crystal, symmetry, method, estimated E_g [eV]
Rb2Sc2TeW3O16, P-1, ML-r²SCAN+rVV10, 3.54